README: all listed values are machine-learned estimates of what the stated method would give and should not be cited as calculations or measurements. Some random noise has been added.

Using ML-predicted HSE, we find that the binding energy (positive if they attract) (between neutral defects) for a missing Al atom paired with Ru substituting for Al in zinc blende aluminum arsenide (F-43m) is 1.01 eV.
In the case of a Zn–Mn defect pair (Zn_Si–Mn_i) in hafnon (HfSiO4), the binding energy (positive if they attract) (between neutral defects) from ML-predicted HSE is about 6.5 eV.
The ML-predicted HSE data give the pair binding energy (neutral defects, positive means attraction) for Hf<sub>Ga</sub>–Ag<sub>i</sub> in gallium nitride (GaN) as about 0.1 eV.
Here the binding energy (positive if they attract) (between neutral defects) for As on P's site next to Hf on In's site in zinc-blende InP (F-43m) is given by ML-predicted HSE as 0.2 eV.
For palladium at a site normally held by W and substitutional arsenic on the S site in adjacent positions in the single-layer WS2 lattice (remark: all defects neutral), the defect-defect binding energy at the ML-predicted HSE level of theory is about 1.3 eV.
We consider P on Sn's site next to interstitial Pd in rutile SnO2 (P42/mnm), for which the ML-predicted HSE complex binding energy for neutral pair from neutral constituents (positive means attraction) is 2.33 eV.
